Estimates, from a fitted model

# ML-estimated longitudinal sound velocity [m/s]; ML-estimated thermal conductivity [W m⁻¹ K⁻¹]; ML-estimated atomic volume [Å³]; ML-estimated modulus of elasticity [GPa]
Ba0.92Ni4Sb9.1Si2.9: 4498 13.0 22 114
Mg0.8Zn0.2Cl2: 4176 1.79 23 32.7
HfCo0.95Ni0.05P: 5657 5.6 13.8 288
MgTiNi2As2: 5542 2.46 14.7 151
Ag0.2Pt0.8: 3997 49.5 15.2 188
Cs2Ag3F5: 2901 0.58 19.9 25.7
Eu2MgSb2: 3507 1.23 31 65
Cu2Ga0.04Ge0.96Se3: 3605 1.61 22 56